Estimates, from a fitted model

Columns: ML-estimated band gap [eV]; ML-estimated heat of formation [eV/atom]; ML-estimated thermal conductivity [W/(cm K)]
Nd2NiS6 [P42/mnm], 1.02 -1.5 0.0186
Ni3Sb4Ti3, 0.09 -0.59 0.0458
Al0.61B0.39P, 2.20 -0.56 0.327
Li2.1As0.04Se0.96, 3.28 -1.4 0.0485
Sc0.8La0.2N, 1.28 -2.0 0.061
LiGaGe2Te0.2Se5.8, 2.32 -0.63 0.0103
La5P2S9Cl3, 3.15 -1.9 0.0123
Y1.9Al0.1O3, 5.97 -3.9 0.069
C22H11.05I1.95, 2.29 0.13 0.0341
Ba8In2IrO14, 0.93 -2.5 0.0157
Pr1.6La0.4O2S, 3.93 -3.6 0.0425
MgFe2S4, 0.84 -0.8 0.0384
Ag2Hg3Se4, 0.72 -0.20 0.00431
Mn4TlSe8, 1.06 -0.59 0.0121
TlGa2CuSe4 [I-42d], 1.52 -0.59 0.0100
Rb0.7Li0.3HgS3C3N3, 3.27 0.04 0.0109
Ba0.3Sr0.7ZnF4 [Cmc2_1], 7.60 -3.4 0.0130
SmP0.01V0.99O3, 1.47 -3.3 0.0451
CrNiO2.3S0.7, 1.35 -1.6 0.0431
Ba2FeSbO6, 2.13 -2.4 0.0479
P2SeS2, 2.59 -0.21 0.0226
Co0.37Zn0.63O, 2.94 -1.6 0.076
K6HfS14Ag3Ta3, 2.42 -1.2 0.0074
Na3LiTiSe4, 2.27 -1.3 0.0105